Neural-network predictions for materials that may not exist

According to ML-r2SCAN meta-GGA, melt-quenched amorphous magnesium strontium silicon oxide (Sr/(Mg+Sr+Si) = 0.33, Si/(Mg+Sr+Si) = 0.21) (remark: a learned potential made the glass) has a ΔE_f of -3.02 eV/atom.
At the ML-r2SCAN+D3 level, melt-quenched amorphous Ge–Te–Se (31 at.% Ge, 10 at.% Te and 59 at.% Se) (remark: a learned potential made the glass) shows a ΔE_f of -0.14 eV/atom.
At the ML-r2SCAN meta-GGA level, melt-quenched amorphous YTaON (30 at.% Y, 10.5 at.% Ta, 35.7 at.% O and 23.8 at.% N) (remark: a learned potential made the glass) shows a ΔE_f of -2.57 eV/atom.
According to ML-r2SCAN+D3, amorphous Si17Sb37Se46 (remark: a learned potential made the glass) has a ΔE_f of -0.17 eV/atom.
According to ML-r2SCAN meta-GGA, melt-quenched amorphous AlSiScON (23.9 at.% Al, 11.9 at.% Si, 5.3 at.% Sc, 41.2 at.% O and 17.7 at.% N) (remark: a learned potential made the glass) has a ΔE_f of -2.52 eV/atom.
At the ML-r2SCAN+D3 level, melt-quenched amorphous As–Te–Se (16 at.% As, 60 at.% Te and 24 at.% Se) (remark: a learned potential made the glass) shows a ΔE_f of 0.09 eV/atom.
At the ML-r2SCAN+D3 level, melt-quenched amorphous Si–Te–Se (29 at.% Si, 57 at.% Te and 14 at.% Se) (remark: a learned potential made the glass) shows a ΔE_f of -0.05 eV/atom.
According to ML-r2SCAN meta-GGA, melt-quenched amorphous aluminum silicon magnesium oxide (Si/(Al+Si+Mg) = 0.28, Mg/(Al+Si+Mg) = 0.08) (remark: a learned potential made the glass) has a ΔE_f of -3.05 eV/atom.